We used a machine-learned model to estimate what the named method would give for every value below; these are not calculations or measurements. Some random noise has been added.

With the ML-DFT-HSE06 functional, the incremental binding energy (separate cluster and interstitial minus the combined complex, all neutral) for the complex formed when interstitial silver joins a vacant site bordered by two Mg in substitutional positions in germanium (Ge) works out to 2.74 eV.
Our ML-DFT-HSE06 estimate of the binding energy (positive if they attract) (between neutral defects) for a Ba dopant on a Ge site adjacent to interstitial Ta (Ba_Ge–Ta_i) in zinc-blende SiGe (#216, ordered arrangement of the alloy atoms) is 2.3 eV.
For the platinum-niobium pair (Pt_{i}–Nb_{i}) in fluorite CeO2, we find the ML-DFT-HSE06 binding energy (positive if they attract) (between neutral defects) to be 0.34 eV.
For the relaxed work of separation (cost per unit area of detaching the film, with the impurity on the more favourable face) of CuPd(110)/β-YF3-type YF<sub>3</sub>(001) with an amount of fluorine equivalent to 0.43 ML between film and substrate (remark: this method failed a lab check: a work of adhesion's change between two substrates), ML-r2SCAN+rVV10 yields 0.73 J/m².
In this work, the relaxed separation energy per unit area for TaN-terminated ε-Fe2N-type Ta<sub>2</sub>N(10-11) coated with Ba(110), with carbon at 4.2 atoms per nm² at the boundary (remark: this method has passed no lab check, and failed one on pairs that react) at the ML-r2SCAN+rVV10 level is 2.2 J/m².
If you need the interfacial segregation energy for the Lu<sub>5</sub>Si<sub>3</sub>/Si(001) interface with indium on the Si sublattice (remark: an idealized interface), ML-DFT-r2SCAN gives -1.43 eV.
Method: ML-DFT-HSE06; property: binding energy (positive if they attract) (between neutral defects); structure: As on Se's site next to interstitial Ta in 2H-WSe2 (P63/mmc); value: about 2.2 eV.
The entry for rutile-type RuO<sub>2</sub>(110) coated with Pt(111), with 6.4 atoms of chromium per square nanometre at the boundary (remark: this method has passed no lab check, and failed one on pairs that react) records the ML-r2SCAN+rVV10 relaxed separation energy per unit area as about 2.5 J/m².
Density functional theory with ML-DFT-r2SCAN puts the best-site segregation energy (interface minus semiconductor interior) for a single nitrogen atom replacing Si located at the SiGe(001)/a-Hf<sub>0.7</sub>Al<sub>0.3</sub>O<sub>1.59</sub>N<sub>0.18</sub> boundary (remark: an idealized interface; a learned potential made the glass) at -1.7 eV.
We consider one zirconium atom in an interstitial position located at the Si(110)/Be boundary (remark: an idealized interface), for which the ML-DFT-r2SCAN segregation energy (energy change on moving the dopant from inside the semiconductor to its most stable interface site) is about -2.4 eV.
The relaxed separation work (lower of the values for leaving the impurity on the film or on the substrate) for CuZn(110) in contact with wurtzite-type GaN(10-10) across an interface containing oxygen at 4.1 atoms per nm² (remark: this method failed its lab check), according to ML-r2SCAN+rVV10, is 1.5 J/m².
Entry for the chlorine–chlorine complex (Cl_O–Cl_O) in hexagonal La2O3: ML-DFT-HSE06 association energy (neutral defects, positive = bound) = -0.5 eV.
